Estimated by a model fitted to DFT

crystal & symmetry & case & theory & result \\
\hline
zinc-blende GaAs & F-43m & I on As's site next to Zn on Ga's site & ML-predicted HSE06 & binding energy E$_b$ ((I$_{As}$–Zn$_{Ga}$) (q = +1) formed from I$_{As}$ (q = +2) + Zn$_{Ga}$ (q = -1), positive = bound) 0.87 eV \\
α-aluminum(III) oxide & - & N$_{O}$-Ag$_{Al}$ associate & estimated HSE06 & binding energy E$_b$ ((Ag$_{Al}$–N$_{O}$) (q = -2) formed from Ag$_{Al}$ (q = -2) + N$_{O}$ (q = 0), positive = bound) 0.35 eV \\
cubic boron monoarsenide & F-43m, #216 & Li$_{i}$-As$_{B}$ associate & estimated HSE06 & binding energy E$_b$ ((As$_{B}$–Li$_{i}$) (q = +2) formed from As$_{B}$ (q = +1) + Li$_{i}$ (q = +1), positive = bound) -0.33 eV \\
4H-carborundum & - & Ge$_{C}$-Al$_{Si}$ associate & estimated HSE06 & binding energy E$_b$ ((Al$_{Si}$–Ge$_{C}$) (q = +1) formed from Al$_{Si}$ (q = 0) + Ge$_{C}$ (q = +1), positive = bound) 0.94 eV \\
bixbyite diindium trioxide & Ia-3, #206 & Mg$_{In}$-As$_{O}$ associate & estimated HSE06 & binding energy E$_b$ ((As$_{O}$–Mg$_{In}$) (q = -1) formed from As$_{O}$ (q = 0) + Mg$_{In}$ (q = -1), positive = bound) 0.37 eV \\
beta-gallium sesquioxide & C2/m, #12 & V$_{Ga}$-Sb$_{Ga}$ associate & ML-HSE06 & binding energy E$_b$ (Fermi energy at mid-gap, positive = bound) 2.63 eV \\
zircon-type ZrSiO$_4$ & - & H$_{i}$-Ta$_{Zr}$ associate & ML-HSE06 & binding energy E$_b$ ((Ta$_{Zr}$–H$_{i}$) (q = -1) formed from Ta$_{Zr}$ (q = 0) + H$_{i}$ (q = -1), positive = bound) 0.64 eV \\
monoclinic hafnium(IV) oxide & P2$_1$/c, #14 & N$_{i}$-F$_{i}$ associate & ML-predicted HSE06 & binding energy E$_b$ ((F$_{i}$–N$_{i}$) (q = -4) formed from F$_{i}$ (q = -1) + N$_{i}$ (q = -3), positive = bound) -0.1 eV \\